F in the Mo matrix (T = 450 K) was studied in ML-DFT (r2SCAN), where its free energy of segregation to grain boundaries equals -2.70 eV.